O6 S1 Sc1 Sr2 (space group #14) by ML-r²SCAN -> energy separation between the two highest valence bands 0.02 eV
Bi1 O12 P4 Rb1 (space group #14) by ML-r²SCAN -> energy separation between the two highest valence bands 0.00 eV
As1 Ca1 Cd1 F1 (space group #129) by ML-r²SCAN -> energy separation between the two highest valence bands 0.00 eV
F8 La2 Sr1 (space group #12) by ML-r²SCAN -> energy separation between the two highest valence bands 0.07 eV
Ag1 As1 O6 Se1 (space group #163) by ML-r²SCAN -> energy separation between the two highest valence bands 0.01 eV
Sc3O4Br (space group P21/m) by ML-r²SCAN -> energy separation between the two highest valence bands 0.01 eV
As3 B4 La5 P6 (space group #57) by ML-r²SCAN -> energy separation between the two highest valence bands 0.00 eV
Ca3 In2 P4 (space group #15) by ML-r²SCAN+rVV10 -> energy separation between the two highest valence bands 0.43 eV
C₁₁H₉Cl₂N₃Zn₅ (space group #2) by ML-r²SCAN+rVV10 -> energy separation between the two highest valence bands 0.05 eV
F3 O1 Ta1 (space group #136) by ML-r²SCAN+rVV10 -> energy separation between the two highest valence bands 0.01 eV
Al1 P1 Te4 (space group #112) by ML-r²SCAN+rVV10 -> energy separation between the two highest valence bands 0.29 eV
As1 Hf1 O9 Tl3 (space group #4) by ML-r²SCAN -> energy separation between the two highest valence bands 0.00 eV
Al2 Pb1 S4 (space group #66) by ML-r²SCAN -> energy separation between the two highest valence bands 0.09 eV
Cl9 H5 O1 Zr2 (space group #26) by ML-r²SCAN+rVV10 -> energy separation between the two highest valence bands 0.00 eV
As5 Cs1 O18 Ta2 (space group #2) by ML-r²SCAN -> energy separation between the two highest valence bands 0.00 eV
Rb4AcSnBi3S10 (space group Cm) by ML-r²SCAN+rVV10 -> energy separation between the two highest valence bands 0.18 eV
Ba1 Cr1 O12 V2 W1 (space group #4) by ML-r²SCAN -> energy separation between the two highest valence bands 0.00 eV
Ca1 In2 Te4 (space group #166) by ML-r²SCAN+rVV10 -> energy separation between the two highest valence bands 0.00 eV
Cs2 O6 Sb2 Sr1 (space group #166) by ML-r²SCAN -> energy separation between the two highest valence bands 0.82 eV
Ga1 H3 Rb1 (space group #44) by ML-r²SCAN -> energy separation between the two highest valence bands 1.14 eV
C₈H₁₆B₂CaN₄ (space group #68) by ML-r²SCAN+rVV10 -> energy separation between the two highest valence bands 0.00 eV
Mg5 S1 Se4 (space group #156) by ML-r²SCAN+rVV10 -> energy separation between the two highest valence bands 0.00 eV
Cs1 F4 (space group #166) by ML-r²SCAN -> energy separation between the two highest valence bands 0.00 eV
Cl2 Hg1 O2 Sr2 (space group #12) by ML-r²SCAN -> energy separation between the two highest valence bands 0.05 eV